Learned estimates of DFT results for known or invented materials

[ML-r²SCAN and HSE06] TlBa6Lu2Ta3O18 in I4/m: highest polar LO phonon frequency = 764 cm-1
[ML-r²SCAN+rVV10 and r²SCAN] Sr₂SnSe₃ in Immm: highest polar LO phonon frequency = 196 cm-1
[ML-r2SCAN meta-GGA] ZnGa₄O₇ in C2/c: highest polar LO phonon frequency = 826 cm-1
[ML-r2SCAN meta-GGA] BaCs3SiN4 in Cm: highest polar LO phonon frequency = 1149 cm-1
[ML-r²SCAN+rVV10 and r²SCAN] Ba₂CaAs₂ in Cmc2₁: highest polar LO phonon frequency = 244 cm-1
[ML-r²SCAN and HSE06] BaZr₃O₄N₂ in C2/m: highest polar LO phonon frequency = 846 cm-1
[ML-r2SCAN meta-GGA] ordered Sc₀.₅Al₀.₅N in Pmc2₁: highest polar LO phonon frequency = 856 cm-1
[ML-r²SCAN+rVV10 and r²SCAN] CaH₃IO₆ in R3: highest polar LO phonon frequency = 3389 cm-1
[ML-r²SCAN+U and HSE06] YNi(SO₄)(OH)₃ in Pnma: highest polar LO phonon frequency = 3762 cm-1
[ML-r²SCAN and r²SCAN+rVV10] Ag₂ZnSnTeSe₃ in Cm: highest polar LO phonon frequency = 237 cm-1
[ML-r²SCAN+rVV10 and r²SCAN] Sb2SiS5 in P21212: highest polar LO phonon frequency = 581 cm-1
[ML-r²SCAN+U and HSE06] Ba₂NiNpO₆ in Fm-3m: highest polar LO phonon frequency = 692 cm-1
[ML-r²SCAN and PBEsol+U] Co4NbO8 in C2/m: highest polar LO phonon frequency = 756 cm-1
[ML-r²SCAN+U and HSE06] AgCdPO₄ in R-3: highest polar LO phonon frequency = 1115 cm-1
[ML-r²SCAN and HSE06] KLiZnP2O7 in Pmc21: highest polar LO phonon frequency = 1262 cm-1
[ML-r²SCAN+U and HSE06] ZnNi2TeO6 in P1: highest polar LO phonon frequency = 737 cm-1